R-3m B(11-20) on P21 HfZrO4(001) [ferroelectric hafnia (100)]; ML-r2SCAN+rVV10 with HSE06 band edges; E_v(B) - E_v(HfZrO₄): 4.72 eV
PbSe (110) on SnF₄ (001); ML-r2SCAN+rVV10 with HSE06 band edges; E_v(PbSe) - E_v(SnF₄): 5.53 eV
Cu₃NbSe₄ (110) on Rb₂O (110), lattice match 4; ML-r2SCAN+rVV10 with HSE06 band edges; E_v(Cu₃NbSe₄) - E_v(Rb₂O): -0.63 eV
Pnma SrIn2O4(100) on F-43m AlAs(110); ML-r2SCAN+rVV10 with HSE06 band edges; E_v(SrIn₂O₄) - E_v(AlAs): -2.29 eV
LaCrO₃ (100) on As₂Te₃ (100); ML-r2SCAN+rVV10 with HSE06 band edges; E_v(LaCrO₃) - E_v(As₂Te₃): -1.39 eV
BaMg₂Sb₂ (0001) on SrF₂ (111); ML-r2SCAN+rVV10 with HSE06 band edges; E_v(BaMg₂Sb₂) - E_v(SrF₂): 6.44 eV
Pnma SrH2(100) on R-3c Ba3W2O9(11-23); ML-r2SCAN+rVV10 with HSE06 band edges; E_v(SrH₂) - E_v(Ba₃W₂O₉): 2.01 eV
P4/nmm BiOBr(001) on Cmc21 Al4CO4(010); ML-r2SCAN+rVV10 with HSE06 band edges; E_v(BiOBr) - E_v(Al₄CO₄): 0.13 eV